Crystal & Functional & Remark & Work of separation W$_{sep}$ [J/m2] \\
\hline
BP(110) (zinc blende structure)–Fe(110) interface & ML-r2SCAN+rVV10 & this method failed a lab check & 3.34 \\